Machine-learning estimates for materials that may not exist:

We ran ML-r2SCAN meta-GGA on hexagonal Zr2Fe8B4Mo3Rh (space group No. 174) and found that its absorptive part of the interband relative permittivity at 2 eV is 27.8. We ran ML-r2SCAN meta-GGA on Gd2RuB6 (space group Pbam) and found that its absorptive part of the interband relative permittivity at 2 eV is 17.8. When Ca12AlIr4Pd (space group F-43m) is calculated with ML-r2SCAN meta-GGA, the absorptive part of the interband relative permittivity at 2 eV is 15.0. When tetragonal Cu2InHfSe4 (space group No. 121) is calculated with ML-r2SCAN+rVV10, the absorptive part of the interband relative permittivity at 2 eV is 2.59. We ran ML-r2SCAN meta-GGA on trigonal Zn4Cr (space group No. 154) and found that its absorptive part of the interband relative permittivity at 2 eV is 27.9. When rhombohedral Al3RhLa2 (space group No. 166) is calculated with ML-r2SCAN meta-GGA, the absorptive part of the interband relative permittivity at 2 eV is 22.5. We ran ML-r2SCAN meta-GGA on trigonal GaTaHfC (space group No. 164) and found that its absorptive part of the interband relative permittivity at 2 eV is 19.3. We ran ML-r2SCAN meta-GGA on Ca2Mn4Ag3Sb (space group P-4m2) and found that its absorptive part of the interband relative permittivity at 2 eV is 14.1. When tetragonal Pt6RhZr (space group No. 123) is calculated with ML-r2SCAN meta-GGA, the absorptive part of the interband relative permittivity at 2 eV is 30.3. We ran ML-r2SCAN meta-GGA on hexagonal CuPdSr2P2 (space group No. 187) and found that its absorptive part of the interband relative permittivity at 2 eV is 7.5. We ran ML-r2SCAN meta-GGA on orthorhombic Mo4Pd2MgSr (space group No. 38) and found that its absorptive part of the interband relative permittivity at 2 eV is 24.4. When Sc3Y (space group Immm) is calculated with ML-r2SCAN meta-GGA, the absorptive part of the interband relative permittivity at 2 eV is 18.0. When tetragonal Pt7InSr2As3 (space group No. 119) is calculated with ML-r2SCAN meta-GGA, the absorptive part of the interband relative permittivity at 2 eV is 19.1. When tetragonal Pd6Li2B (space group No. 123) is calculated with ML-r2SCAN meta-GGA, the absorptive part of the interband relative permittivity at 2 eV is 17.0. When NbRh4Zn3 (space group Pmma) is calculated with ML-r2SCAN meta-GGA, the absorptive part of the interband relative permittivity at 2 eV is 25.5. When tetragonal InRu3W2 (space group No. 123) is calculated with ML-r2SCAN meta-GGA, the absorptive part of the interband relative permittivity at 2 eV is 31.5. We ran ML-r2SCAN meta-GGA on MnZn3 (space group I4/mmm) and found that its absorptive part of the interband relative permittivity at 2 eV is 21.5. When hexagonal Co2V2Al5Ta2Sr (space group No. 194) is calculated with ML-r2SCAN meta-GGA, the absorptive part of the interband relative permittivity at 2 eV is 22.2. When monoclinic Au8Cu8MgLi7 (space group No. 8) is calculated with ML-r2SCAN meta-GGA, the absorptive part of the interband relative permittivity at 2 eV is 6.7. We ran ML-r2SCAN meta-GGA on tetragonal ZnAuIrTi (space group No. 99) and found that its absorptive part of the interband relative permittivity at 2 eV is 20.6. When hexagonal NiAcSb (space group No. 194) is calculated with ML-r2SCAN meta-GGA, the absorptive part of the interband relative permittivity at 2 eV is 12.8. When tetragonal Y4SrS5 (space group No. 108) is calculated with ML-r2SCAN meta-GGA, the absorptive part of the interband relative permittivity at 2 eV is 1.62. We ran ML-r2SCAN meta-GGA on monoclinic Cr4Be3V4 (space group No. 12) and found that its absorptive part of the interband relative permittivity at 2 eV is 27.5. When hexagonal ZrMgCa (space group No. 189) is calculated with ML-r2SCAN meta-GGA, the absorptive part of the interband relative permittivity at 2 eV is 17.3.